Output of a DFT surrogate for possibly hypothetical materials (not calculations)

We ran ML-DFT-r2SCAN on the (010) surface of Li6TaAs17O48 (space group C2/m) and found that its surface energy γ is 1.0 J m⁻².